Values estimated by a neural network for real and hypothetical materials (not simulated directly).

| formula | space group | system | method | remark | result |
|---|---|---|---|---|---|
| amorphous SiO2/HfO2 with an oxide layer of 75% Ca and 25% Ti | - | - | ML-r2SCAN | a learned potential made the glass; this method failed a lab check; the HfO2 is largely crystalline | shift in threshold voltage -0.660 V |
| SrCaGd$_2$O$_5$ | P-43n, No. 218 | - | ML-r2SCAN | without LO-TO splitting | ω$_{max}$(Γ) 551 1/cm |
| BaNiSb4Te4Se12 | P-1 | - | ML-r2SCAN+rVV10 | - | electron effective mass 0.68 m0 |
| Tb$_3$Cu$_2$Ge$_4$ | C2/m, No. 12 | (001) surface plane | ML-r2SCAN | - | specific surface energy 1.19 J/m2 |